These calculated values have been blurred a little, so none is exact.

[approximate r²SCAN+rVV10] The work of separation for P21/c Ag2SiS3(001) on I4/mmm Ba2SnO4(001) is about 0.46 J m⁻².
The energy of the highest saddle point for an impurity jump for diffusion of the Ag_Ti-V_Ti complex in hcp Ti, according to approximate DFT-r2SCAN, is 0.8 eV.
Within approximate HSE06+SOC, the band offset VBM(first layer) − VBM(second layer) for the SiGe (53.125% Ge)/Ge interface on Si(001) comes to -0.49 eV.
The band offset CBM(top layer) − CBM(bottom layer) that approximate r²SCAN+rVV10 with HSE06 band edges assigns to an In2Se3-tet/SnSb2Te4 van der Waals heterostructure is 0.41 eV.
